Surrogate-model predictions (not first-principles results):

With ML-r2SCAN, we obtain for glassy Ti₀.₄₃Al₀.₃₁Si₀.₂₆O₁.₈₄₅ (remark: a learned potential made the glass) a formation energy of -3.01 eV/atom.